Estimates from a network trained on simulations for known or invented materials (not first-principles results)

| Crystal | Symmetry | Functional | Remark | Estimated VBM–CBM gap [eV] |
|---|---|---|---|---|
| MoLaAs | Cmmm | ML-DFT-HSE06 | - | 0.00 |
| Y4MnCuB4 | Cmmm | ML-DFT-HSE06 | - | 0.00 |
| In₃S₅Sn | C2/m | ML-DFT-HSE06 | - | 0.84 |
| Cu2Nb4O11 | C2/c | ML-DFT-HSE06 | - | 2.12 |
| As₂Ge₅O₂₁Ti₂W₂ | Pmc2₁ | ML-GW (G0W0@r²SCAN) | - | 3.26 |
| BaNa₂SnTe₄ | I4̄2m | an ML model of an optimally tuned hybrid with spin-orbit coupling | - | 1.59 |
| Co₉Fr₂Sb₁₄Sr₂Ta₉ | P1 | ML-DFT-HSE06 | - | 0.82 |
| alpha-KLuO₈W₂ | - | ML-DFT-HSE06 | - | 5.10 |
| CF₅NSe | Pnma | ML-DD-r²SCANH | - | 9.45 |
| BaLa₂MnO₆ | R3̄ | ML-DFT-HSE06 | - | 3.84 |
| ordered K₀.₇₅Li₀.₂₅Ge | Pnma | ML-DFT-HSE06 | - | 1.74 |
| Cs₂F₁₈Ir₃K₃Rb | P312 | ML-DFT-HSE06 | - | 1.83 |
| Ce₇O₂₄Pa₂Pb₂Y₂ | Cm | ML-DFT-HSE06 | - | 2.52 |
| ordered ZnTe₀.₂S₀.₈ | P3m1 | ML-DFT-HSE06 | - | 1.10 |
| La₂PtTe | Fm3̄m | ML-DFT-HSE06 | - | 0.00 |
| Hf₂Ir₃Rh | R3̄m | ML-DFT-HSE06 | - | 0.00 |
| Hf₇N₂O₁₁ | P1 | ML-DFT-HSE06 | - | 4.92 |
| AuCsSe₃ | C2/c | ML-HSE06+D3 | - | 1.91 |
| CuS₁₃Sm₃SnTh₃ | P6₃ | ML-DFT-HSE06 | 4f levels left out | 2.47 |
| AcAgTeS | R-3m | ML-DFT-HSE06 | - | 2.33 |
| Br₆CaK₂Sr | R3 | ML-DFT-HSE06 | - | 5.83 |
| LiRhSe₂ | R3̄m | ML-DD-r²SCANH with spin-orbit coupling | - | 1.21 |
| HgI₂Zr | R3m | ML-DFT-HSE06 | - | 0.80 |
| Al₄AsGaMgP₂Sr | P1 | ML-DFT-HSE06 | - | 0.67 |